hexagonal Pa3Tc2RhSn3 intermetallic (P-6) / ML-r2SCAN / bulk modulus K: 141 GPa
tetragonal KSrBi2 intermetallic (P4/mmm) / ML-r2SCAN / bulk modulus K: 26.6 GPa
monoclinic C6H4AgN2O5 (P2_1/c) / ML-r2SCAN+rVV10 / bulk modulus K: 27.9 GPa
rhombohedral InBiTiSnO6 (R3m) / ML-r2SCAN / bulk modulus K: 85 GPa